Machine-learning estimates, not calculations

[ML-estimated HSE06 hybrid DFT] 2H-MoS2 (P63/mmc), Sr on Mo's site next to interstitial F: binding energy of the complex (energy cost of separating the pair) for Sr(Mo)[2−] + F(i)[1−] ⇌ (Sr(Mo)–F(i))[3−] = -0.16 eV
[ML-predicted HSE06 hybrid DFT] hafnon (HfO4Si), complex formed by a W-on-Hf substitution and an O vacancy: binding energy of the complex (energy cost of separating the pair) for W(Hf)[0] + V(O)[2+] ⇌ (W(Hf)–V(O))[2+] = 1.12 eV
[ML-estimated HSE06 hybrid DFT] 4H-CSi, complex formed by a Te-on-Si substitution and a Cu interstitial defect: binding energy of the complex (energy cost of separating the pair) for Te(Si)[0] + Cu(i)[0] ⇌ (Te(Si)–Cu(i))[0] = 0.96 eV
[ML-predicted HSE06 hybrid DFT] bixbyite In2O3 (Ia-3), Si on In's site next to interstitial Li: binding energy of the complex (energy cost of separating the pair) for EF at the CBM = 0.1 eV
[ML-estimated HSE06 hybrid DFT] orthorhombic HfO2 (No. 29), complex formed by an Al-on-Hf substitution and a Na interstitial defect: binding energy of the complex (energy cost of separating the pair) for neutral defects = 5.58 eV
[ML-estimated HSE06 hybrid DFT] cubic InP (No. 216), complex formed by an As-on-In substitution and a Cl interstitial defect: binding energy of the complex (energy cost of separating the pair) for As(In)[2+] + Cl(i)[1+] ⇌ (As(In)–Cl(i))[3+] = -0.29 eV
[ML-estimated HSE06 hybrid DFT] InGaZnO4 (P2/m), Mg on Ga's site next to interstitial Be, an ordered alloy: binding energy of the complex (energy cost of separating the pair) for EF at midgap = 1.07 eV
[ML-HSE06 hybrid DFT] cubic Cu2O (No. 224), complex formed by a Sc-on-Cu substitution and a Sn-on-Cu substitution: binding energy of the complex (energy cost of separating the pair) for EF at the CBM = 0.39 eV
[surrogate HSE06 hybrid DFT] cubic GaSb, complex formed by a Fe-on-Ga substitution and a K-on-Ga substitution: binding energy of the complex (energy cost of separating the pair) for Fe(Ga)[1−] + K(Ga)[1−] ⇌ (Fe(Ga)–K(Ga))[2−] = -0.02 eV
[surrogate HSE06 hybrid DFT] α-Al2O3, complex formed by a Fe interstitial defect and the O self-interstitial: binding energy of the complex (energy cost of separating the pair) for Fe(i)[0] + O(i)[2−] ⇌ (Fe(i)–O(i))[2−] = 0.59 eV
[ML-predicted HSE06 hybrid DFT] rhombohedral AlLaO3 (No. 167), complex formed by a Nb-on-Al substitution and a Ti-on-Al substitution: binding energy of the complex (energy cost of separating the pair) for neutral defects = 0.25 eV
[estimated HSE06 hybrid DFT] diamond-cubic Ge, complex formed by substitutional Al and substitutional Te: binding energy of the complex (energy cost of separating the pair) for EF at the CBM = 0.84 eV
[surrogate HSE06 hybrid DFT] hexagonal GeO2, complex formed by a Zr-on-Ge substitution and an O vacancy: binding energy of the complex (energy cost of separating the pair) for Zr(Ge)[0] + V(O)[2+] ⇌ (Zr(Ge)–V(O))[2+] = 0.85 eV
[surrogate HSE06 hybrid DFT] low quartz (O2Si), complex formed by an Al-on-Si substitution and a Cd-on-Si substitution: binding energy of the complex (energy cost of separating the pair) for Al(Si)[1−] + Cd(Si)[2−] ⇌ (Al(Si)–Cd(Si))[3−] = -2.02 eV
[ML-predicted HSE06 hybrid DFT] monoclinic O2Zr, complex formed by an Al-on-Zr substitution and a Ta-on-Zr substitution: binding energy of the complex (energy cost of separating the pair) for EF at midgap = 0.34 eV
[ML-predicted HSE06 hybrid DFT] Si-I, complex formed by substitutional Sb and a Fe interstitial defect: binding energy of the complex (energy cost of separating the pair) for Sb(Si)[1+] + Fe(i)[0] ⇌ (Sb(Si)–Fe(i))[1+] = 0 eV